# ML estimates for real and hypothetical materials (not first-principles results)

When cubic lead titanate (110) on Y$_{4}$C$_{5}$(110) is calculated with ML-r2SCAN+rVV10 (remark: this method failed a lab check), the interfacial work of separation is 2.08 J/m².

When P63/mmc Ti2InN(0001) on P3121 Te(10-10) is calculated with ML-r2SCAN+rVV10 (remark: this method failed a lab check), the interfacial work of separation is 3.47 J/m².

We ran ML-r2SCAN+rVV10 on nickel tungstate (010) on Ba$_{2}$ZnAs$_{2}$(010) (remark: this method failed a lab check) and found that its interfacial work of separation is 1.00 J/m².

When lanthanum tristannide (100) on platinum diselenide (0001) is calculated with ML-r2SCAN+rVV10 (remark: this method failed a lab check), the interfacial work of separation is 0.99 J/m².

We ran ML-r2SCAN+rVV10 on YZn(100) on strontium sulfide (100) (remark: this method failed a lab check) and found that its interfacial work of separation is 0.92 J/m².

When P-4m2 InGaAs2(100) [zincblende (110)] on R-3m Sr2NCl(10-14), fit 2 is calculated with ML-r2SCAN+rVV10 (remark: this method failed a lab check), the interfacial work of separation is 0.76 J/m².

When Sr$_{4}$P$_{2}$O(001) on monoclinic zirconia(11-1) is calculated with ML-r2SCAN+rVV10 (remark: this method failed a lab check), the interfacial work of separation is 0.92 J/m².

When Fm-3m Li3Sb(111) on I222 Ag2BaRuSe4(010) is calculated with ML-r2SCAN+rVV10 (remark: this method failed a lab check), the interfacial work of separation is 0.79 J/m².

When zinc selenide (100) on V$_{3}$S(110) is calculated with ML-r2SCAN+rVV10 (remark: this method failed a lab check), the interfacial work of separation is 1.72 J/m².

We ran ML-r2SCAN+rVV10 on magnesium iodide (0001) on NaMgAs(001) (remark: this method failed a lab check) and found that its interfacial work of separation is 0.22 J/m².

We ran ML-r2SCAN+rVV10 on V$_{6}$Si$_{5}$(010) on Ba$_{2}$BiSbO$_{6}$(10-14) (remark: this method failed a lab check) and found that its interfacial work of separation is 2.33 J/m².

We ran ML-r2SCAN+rVV10 on Im-3 IrP3(100) on P63/mmc Ti2GaC(0001) (remark: this method failed a lab check) and found that its interfacial work of separation is 4.35 J/m².

When NbRh$_{3}$(100) on thorium oxyselenide (001) is calculated with ML-r2SCAN+rVV10 (remark: this method failed a lab check), the interfacial work of separation is 2.25 J/m².

When Pnnm FeAs2(101) on P4mm BaTiO3(100) is calculated with ML-r2SCAN+rVV10 (remark: this method failed a lab check), the interfacial work of separation is 1.34 J/m².

When Ti$_{2}$InN(0001) on nickel disilicide (111) is calculated with ML-r2SCAN+rVV10 (remark: this method failed a lab check), the interfacial work of separation is 3.91 J/m².

We ran ML-r2SCAN+rVV10 on tungsten carbide (10-10) on tetragonal yttrium disilicide (103), coincidence cell 2 (remark: this method failed a lab check) and found that its interfacial work of separation is 2.95 J/m².

When tantalum dioxide (100) on nickel tungstate (120), coincidence cell 2 is calculated with ML-r2SCAN+rVV10 (remark: this method failed a lab check), the interfacial work of separation is 1.41 J/m².

When SrPd$_{2}$(100) on yttrium scandate (100) is calculated with ML-r2SCAN+rVV10 (remark: this method failed a lab check), the interfacial work of separation is 1.38 J/m².

We ran ML-r2SCAN+rVV10 on nickel diantimonide (101) on dicalcium silicide (001) (remark: this method failed a lab check) and found that its interfacial work of separation is 1.49 J/m².

We ran ML-r2SCAN+rVV10 on chromium monoboride (111) on indium nitride (0001)A (remark: this method failed a lab check) and found that its interfacial work of separation is 2.92 J/m².

When copper germanium selenide (010) on krypton difluoride (112) is calculated with ML-r2SCAN+rVV10 (remark: this method failed a lab check), the interfacial work of separation is 1.77 J/m².

We ran ML-r2SCAN+rVV10 on HfMo$_{2}$(100) on chromium nitride (100) (remark: this method failed a lab check) and found that its interfacial work of separation is 3.66 J/m².

When Na$_{2}$HgO$_{2}$(001) on strontium oxide (100) is calculated with ML-r2SCAN+rVV10 (remark: this method failed a lab check), the interfacial work of separation is 0.46 J/m².

When NdSF(001) on fcc strontium(100) is calculated with ML-r2SCAN+rVV10 (remark: this method failed a lab check), the interfacial work of separation is 1.06 J/m².

We ran ML-r2SCAN+rVV10 on ZrIr$_{3}$(111) on molybdenum diselenide (0001) (remark: this method failed a lab check) and found that its interfacial work of separation is 1.50 J/m².

When niobium diselenide (0001) on neodymium oxide (0001) is calculated with ML-r2SCAN+rVV10 (remark: this method failed a lab check), the interfacial work of separation is 0.44 J/m².

When trigonal lanthanum oxide (0001) on titanium dioxide (101) [P4$_{2}$/mnm], coincidence cell 2 is calculated with ML-r2SCAN+rVV10 (remark: this method failed a lab check), the interfacial work of separation is 1.65 J/m².

When copper aluminum ditelluride (001) on triclinic HZO(001) [baddeleyite (001)] is calculated with ML-r2SCAN+rVV10 (remark: this method failed a lab check), the interfacial work of separation is 0.58 J/m².

We ran ML-r2SCAN+rVV10 on P-3m1 Ta2C(0001) on P-421m AgYTe2(100) (remark: this method failed a lab check) and found that its interfacial work of separation is 2.29 J/m².

When P-3m1 Ta2C(01-11) on P63/mmc MoTe2(0001), fit 2 is calculated with ML-r2SCAN+rVV10 (remark: this method failed a lab check), the interfacial work of separation is 1.04 J/m².

When ZrRh$_{3}$(100) on Bi$_{2}$In$_{4}$S$_{9}$(101) is calculated with ML-r2SCAN+rVV10 (remark: this method failed a lab check), the interfacial work of separation is 2.42 J/m².

When I4/mmm Sr2TiO4(001) on F-43m ZnTe(110) is calculated with ML-r2SCAN+rVV10 (remark: this method failed a lab check), the interfacial work of separation is 0.48 J/m².